# A fitted model's guesses (not first-principles results)

[ML-r2SCAN+rVV10] Pd(111) on V-ended VB2(0001) (aluminium diboride structure) (remark: this method failed a lab check): work of adhesion W_ad (at most 2γ_metal) = 3.59 J m-2
[ML-r2SCAN+rVV10] iridium(001) deposited on molybdenum monocarbide (10−10) (remark: this method failed a lab check): work of adhesion W_ad (at most 2γ_metal) = 5.8 J m-2
[ML-r2SCAN+rVV10] zinc(0001) deposited on YLF(101) (remark: this method failed a lab check): work of adhesion W_ad (at most 2γ_metal) = 0.319 J m-2
[ML-r2SCAN+rVV10] sodium(110) deposited on bixbyite-type indium oxide (110) (remark: this method failed a lab check): work of adhesion W_ad (at most 2γ_metal) = 0.59 J m-2
[ML-r2SCAN+rVV10] thallium(0001) deposited on TiO2-ended barium titanate (001) (remark: this method failed a lab check): work of adhesion W_ad (at most 2γ_metal) = 0.72 J m-2
[ML-r2SCAN+rVV10] Rh(001) on TaN(110) (rock salt structure) (remark: this method failed a lab check): work of adhesion W_ad (at most 2γ_metal) = 4.95 J m-2
[ML-r2SCAN+rVV10] titanium nitride (001) deposited on rhenium trioxide (110) (remark: this method failed a lab check): work of adhesion W_ad (at most 2γ_metal) = 1.55 J m-2
[ML-r2SCAN+rVV10] cobalt aluminide (110) deposited on corundum-type indium oxide (0001) (remark: this method failed a lab check): work of adhesion W_ad (at most 2γ_metal) = 1.62 J m-2
[ML-r2SCAN+rVV10] ruthenium(0001) deposited on tantalum(V) nitride (011) (remark: this method failed a lab check): work of adhesion W_ad (at most 2γ_metal) = 2.21 J m-2
[ML-r2SCAN+rVV10] palladium(001) deposited on ditungsten boride (101) (remark: this method failed a lab check): work of adhesion W_ad (at most 2γ_metal) = 4.19 J m-2
[ML-r2SCAN+rVV10] tin(100) deposited on TiAl-ended Ti3AlC(001) (remark: this method failed a lab check): work of adhesion W_ad (at most 2γ_metal) = 1.19 J m-2
[ML-r2SCAN+rVV10] rhodium(111) deposited on Ti-ended Ti2AlC(0001) (remark: this method failed a lab check): work of adhesion W_ad (at most 2γ_metal) = 5.5 J m-2
[ML-r2SCAN+rVV10] zinc(0001) deposited on niobium pentoxide (110) (remark: this method failed a lab check): work of adhesion W_ad (at most 2γ_metal) = 0.66 J m-2
[ML-r2SCAN+rVV10] nickel(111) deposited on molybdenum monocarbide (10−10) (remark: this method failed a lab check): work of adhesion W_ad (at most 2γ_metal) = 4.97 J m-2
[ML-r2SCAN+rVV10] copper(111) deposited on PdCoO2(01−11) (remark: this method failed a lab check): work of adhesion W_ad (at most 2γ_metal) = 2.13 J m-2
[ML-r2SCAN+rVV10] indium(101) deposited on Si-ended lanthanum oxyorthosilicate (010) (remark: this method failed a lab check): work of adhesion W_ad (at most 2γ_metal) = 0.55 J m-2